According to ML-r²SCAN with HSE06's shift, glassy La0.44Hf0.26Al0.21Zr0.09O1.177N0.332 (remark: a learned potential made the glass; this method failed a lab check) has an estimated Tauc bandgap E_g of 3.8 eV.
According to ML-r²SCAN with HSE06's shift, glassy Ag29Ge22S49 (remark: a learned potential made the glass; this method failed a lab check) has an estimated Tauc bandgap E_g of 1.4 eV.
At the ML-r²SCAN with HSE06's shift level, amorphous Sb53La24Ti23 oxide (remark: a learned potential made the glass; this method failed a lab check) shows an estimated Tauc bandgap E_g of 3.9 eV.
At the ML-r²SCAN with HSE06's shift level, amorphous Si76Ta17N7 oxide (remark: a learned potential made the glass; this method failed a lab check) shows an estimated Tauc bandgap E_g of 5.2 eV.